Co on Mg's site in MgTiO3 in R3c was studied in ML-r²SCAN with HSE06 band edges (remark: further charges may be stable), where its (0/-) defect level above the top of the valence band equals 4.4 eV.